Estimates from a network trained on simulations for possibly hypothetical materials

[ML-r2SCAN with HSE06 band edges] AlAs (001)/TaPd3 interface (remark: this method failed a lab check): Schottky barrier Φn = 0.9 eV
[ML-r2SCAN] W2O3(PO4)2 [P4_2/m], W_P + P_W antisite pair, charge: 0: E_f (close antisite pair) = 2.5 eV
[ML-r2SCAN+rVV10 with HSE06 band edges] MgAu (111) on Sb2Te3 (0001) (remark: this method failed a lab check): Schottky barrier Φn = -0.3 eV
[ML-r2SCAN] (0 1 0)-oriented Mo2O surface [Fddd]: surface energy = 2.0 J/m2
[ML-PBEsol] MgPtGa4 [I4/mcm], (001) surface: surface energy = 1.0 J/m2
[ML-DD-RSH-CAM] CaLiScS3 [P21/m], Cl on S's site (remark: further charges may be stable): acceptor ionization energy (0/1-) = 3.2 eV
[ML-r2SCAN] ScFe13Co2Ni3F [P-6], (11-20) surface: workfunction = 4.0 eV
[ML-r2SCAN] amorphous SiO2/HfO2 with an oxide layer of 75% Te and 25% Sr (remark: a learned potential made the glass; this method failed a lab check; the HfO2 is largely crystalline): threshold voltage shift = -0.89 V
[ML-r2SCAN+U and HSE06] Mn(NO3)2 [Pa-3]: static εr = 6.0
[ML-r2SCAN+rVV10 with HSE06 band edges] NiSi2 (110) contact to 1L-MoSe2 (remark: this method failed a lab check): Schottky barrier Φn = 1.0 eV
[ML-r2SCAN] 4H-SiC (000-1)/Er2Pt interface: interfacial energy γ = 1.3 J/m2
[ML-r2SCAN] Ta4Sb [P4/nmm]: αV/3 at room temperature = 9 ppm/K
[ML-r2SCAN] SrGa2As2 [R-3m], temperature: 300 K: phonon thermal conductivity of the isotopically pure crystal = 8 W/(m·K)
[ML-r2SCAN with HSE06 band edges] AgCd2GaS4 [I-42m], gadolinium at the cadmium position (remark: further charges may be stable; 4f levels left out): (1+/0) level relative to the valence band maximum = 2.1 eV
[ML-HSE06] Mg2Al2S5 [P-3m1], vacant magnesium site (remark: further charges may be stable): acceptor ionization energy (0/1-) = 0.7 eV
[ML-r2SCAN] Ti17C10 [P4/mmm]: elastic shear modulus = 117 GPa